Surrogate-model predictions

According to ML-predicted r2SCAN+rVV10, Pt3Sn(111) on ScN(001) (rock salt structure) (remark: this method failed its lab check) has a work of separation of 1.6 J m-2.